Rough figures, taken from calculations and perturbed at random

{"compound": "baddeleyite-type HfO2", "system": "F on O's site next to interstitial H", "method": "approximate HSE06", "position of the 0/-2 level above the VBM [eV]": 5.52}